Approximate values: calculated results with some random noise added.

Going by approximate r²SCAN (Ansatz, on VASP's structure), the shift of the electron barrier for substitutional Se on the Si site (site 5, 7 Ti and 1 Ge neighbors) in the amorphous Ti<sub>0.50</sub>(Si,Ge)0.50 contact film on Si<sub>0.5</sub>Ge<sub>0.5</sub> (sample 21) should be 0.0 eV.
For the shift of the electron barrier of Sb substituting for Si in plane 3 (site 4, 4 Si neighbors) at the a-Ti<sub>0.50</sub>Si<sub>0.50</sub>/Si interface, sample 14, approximate HSE06 (VASP, unrelaxed, k points: 2, spin orbit: False) yields about -0.34 eV.
For the shift of the electron barrier for As_Si at the a-Ti<sub>0.33</sub>(Si,Ge)0.67/Si<sub>0.5</sub>Ge<sub>0.5</sub> contact (sample 2, plane 1, site 1, neighbours: 2 Ge, 2 Si), the approximate HSE06 + SOC value is -0.36 eV.
The short answer is that the approximate HSE06 + SOC shift of the electron barrier for P_Ge in the amorphous layer of the a-Ti<sub>0.50</sub>(Si,Ge)0.50/Si<sub>0.5</sub>Ge<sub>0.5</sub> contact (sample 3, site 3, neighbors: 5 Ti + 2 Ge) is about 0.2 eV.
Note on the phosphorus impurity in a cavity of the amorphous Ni<sub>0.50</sub>Si<sub>0.50</sub> overlayer at its contact with the silicon substrate (site 2, neighbouring 1 Ni and 6 Si, sample 3): shift of the electron barrier with approximate r²SCAN (VASP, relaxed) is -0.31 eV.
